Estimates, from a fitted model

The room-temperature ML-estimated a-axis lattice constant of P63/mcm Ce5Te3Cl is 8.56 Angstrom. TmBe [Pm-3m, #221] exhibits an ML-estimated elastic constant C12 of 41 GPa.